Output of a DFT surrogate for real and hypothetical materials (not first-principles results)

ML-r²SCAN run on SrGa3Si (space group I4mm) finished: average sound velocity = 2.55 km/s